Surrogate-model predictions

estimated r²SCAN+rVV10 predicts that Zr3Ge (100) (P42/n)/rhodium (110) (Fm-3m) has an interfacial work of separation of 5.38 J/m².

estimated r²SCAN+rVV10 gives thallium fluoride (100) (Pbcm)/SrCu2O2 (100) (I41/amd) an interfacial work of separation of 0.51 J/m².

estimated r²SCAN+rVV10 gives the silver (001)–B-terminated vanadium diboride (0001) interface (remark: this method has passed no lab check, and failed one on pairs that react) an interfacial work of separation of 2.41 J/m².

estimated r²SCAN+rVV10 predicts that molybdenum digermanide (101) (Pnma)/nickel carbide (11-23) (R-3c) has an interfacial work of separation of 3.5 J/m².

estimated r²SCAN+rVV10 gives the scandium (0001)–β-gallia-type gallium oxide (010) interface (remark: this method failed a lab check: a work of adhesion's change between two substrates) an interfacial work of separation of 4.22 J/m².

estimated r²SCAN+rVV10 predicts that BaNbO3 (100) (Pm-3m)/Ru4Si3 (001) (Pnma) has an interfacial work of separation of 2.19 J/m².

estimated r²SCAN+rVV10 gives the cobalt aluminide (110)–pentatungsten trisilicide (101) interface (remark: this method has passed no lab check, and failed one on pairs that react) an interfacial work of separation of 3.99 J/m².

estimated r²SCAN+rVV10 gives F-43m NdPdBi(110) on R-3m NaHoS2(10-14) an interfacial work of separation of 0.89 J/m².

estimated r²SCAN+rVV10 predicts that HfRu (111) (Pm-3m)/LaRh (001) (Cmcm) has an interfacial work of separation of 3.26 J/m².

estimated r²SCAN+rVV10 predicts that I41/amd Sn(110) on F-43m AlSb(111)B (remark: this method failed a lab check: work of separation) has an interfacial work of separation of 1.04 J/m².

estimated r²SCAN+rVV10 gives molybdenum monocarbide (11-20) (P-6m2)/boron (01-12) (R-3m) (remark: this method failed a lab check: work of separation) an interfacial work of separation of 4.45 J/m².

estimated r²SCAN+rVV10 predicts that ytterbium (111) (Fm-3m)/zirconium carbide (100) (Fm-3m) has an interfacial work of separation of 1.98 J/m².

estimated r²SCAN+rVV10 gives cadmium (0001) (P63/mmc)/dimolybdenum nitride (001) (I41/amd) an interfacial work of separation of 1.83 J/m².

estimated r²SCAN+rVV10 predicts that MgCu2 (110) (Fd-3m)/nickel carbide (01-12) (R-3c) has an interfacial work of separation of 3.67 J/m².

estimated r²SCAN+rVV10 predicts that hafnium disilicide (010) (Cmcm)/molybdenum disilicide (001) (I4/mmm) has an interfacial work of separation of 3.48 J/m².

estimated r²SCAN+rVV10 gives Pnma LaYO3(001) on Fm-3m GeTe(100) an interfacial work of separation of 1.04 J/m².

estimated r²SCAN+rVV10 predicts that copper monotelluride (001) (Pmmn)/yttrium monosilicide (010) (Cmcm) has an interfacial work of separation of 1.3 J/m².

estimated r²SCAN+rVV10 gives the CuAu (101)–zirconium monosilicide (111) interface (remark: this method has passed no lab check, and failed one on pairs that react) an interfacial work of separation of 2.57 J/m².

estimated r²SCAN+rVV10 predicts that titanium monosilicide (001) (Pnma)/NdGa2 (0001) (P6/mmm) has an interfacial work of separation of 2.58 J/m².

estimated r²SCAN+rVV10 gives P63/mmc MoTe2(0001) on P63/mmc BaAgSb(0001) an interfacial work of separation of 0.47 J/m².

estimated r²SCAN+rVV10 gives Ti6Ge5 (010) (Ibam)/platinum (110) (Fm-3m) an interfacial work of separation of 5.03 J/m².

estimated r²SCAN+rVV10 predicts that AlGaN2 (100) (Pmc21) [wurtzite (11-20)]/Si3Ge (112) (P-4m2) [diamond structure (110)] has an interfacial work of separation of 2.35 J/m².

estimated r²SCAN+rVV10 predicts that Pm-3m PrCd(100) on Im-3m V(110) has an interfacial work of separation of 2.91 J/m².

estimated r²SCAN+rVV10 gives cobalt (0001) (P63/mmc)/zirconium molybdate (11-1) (C2/c) (remark: this method failed a lab check: work of separation) an interfacial work of separation of 1.46 J/m².

estimated r²SCAN+rVV10 gives titanium digermanide (010) (Fddd)/sodium bromide (100) (Fm-3m) (remark: this method failed a lab check: work of separation) an interfacial work of separation of 0.32 J/m².

estimated r²SCAN+rVV10 gives P63/mcm Zr5Al3C(0001) on R-3m TlBiS2(0001) (remark: this method failed a lab check: work of separation) an interfacial work of separation of 1.98 J/m².

estimated r²SCAN+rVV10 predicts that I4/mmm TaNi2(112) on P63/mmc Mg(0001) has an interfacial work of separation of 2.92 J/m².

estimated r²SCAN+rVV10 gives indium (001) (I4/mmm)/praseodymium dihydride (110) (Fm-3m) an interfacial work of separation of 1.26 J/m².

estimated r²SCAN+rVV10 predicts that P2/c ScNbO4(010) on I4/mmm KAgO(110) has an interfacial work of separation of 0.64 J/m².

estimated r²SCAN+rVV10 predicts that rhenium (10-11) (P63/mmc)/ErMg (110) (Pm-3m) has an interfacial work of separation of 3.7 J/m².

estimated r²SCAN+rVV10 gives CoAl(110) on Ni2Si(210) (Co2Si structure) (remark: this method has passed no lab check, and failed one on pairs that react) an interfacial work of separation of 3.87 J/m².

estimated r²SCAN+rVV10 predicts that zirconium monosulfide (001) (P4/nmm)/tantalum digermanide (10-11) (P6222) has an interfacial work of separation of 1.23 J/m².